Si13As9 [P3m1, #156], niobium substitutional on silicon (Nb_{Si}) | ML-r2SCAN with HSE06 band edges (remark: further charges may be stable) | (0/1-) CTL above the VBM 1.0 eV
Ba2YGaTe5 [Cmc2_1, #36], rubidium substitutional on barium (Rb_{Ba}) | ML-r2SCAN+rVV10 with HSE06 band edges (remark: further charges may be stable) | (0/1-) CTL above the VBM 0.1 eV
ordered Cu3Ta0.5Nb0.5Se4 [F-43m, #216], nickel substitutional on niobium (Ni_{Nb}) | ML-DD-RSH-CAM (remark: further charges may be stable) | (0/1-) CTL above the VBM 1.0 eV
RaAs2F12 [P-1, #2], fluorine monovacancy (V_{F}) | ML-r2SCAN+rVV10 with HSE06 band edges (remark: further charges may be stable) | (0/1-) CTL above the VBM 5.2 eV
Ag2BeSiTe4 [I-42m], N on Te's site | ML-r2SCAN with HSE06 band edges (remark: further charges may be stable) | (0/1-) CTL above the VBM 0.0 eV
Na5CaTaP4 [Cc, #9], tantalum monovacancy (V_{Ta}) | ML-r2SCAN with HSE06 band edges (remark: further charges may be stable) | (0/1-) CTL above the VBM 1.6 eV
SrHfGeO5 [C2/c, #15], oxygen monovacancy (V_{O}) | ML-r2SCAN with HSE06 band edges (remark: further charges may be stable) | (0/1-) CTL above the VBM 5.2 eV
ordered LiTa0.125Nb0.875O3 [R3, #146], interstitial hydrogen atom (H_{i}) | ML-HSE (remark: further charges may be stable) | (0/1-) CTL above the VBM 4.6 eV